ML-r2SCAN predicts that orthorhombic RuMn₅Nb₆ (Immm, no. 71) has an estimated E_g of 0.00 eV.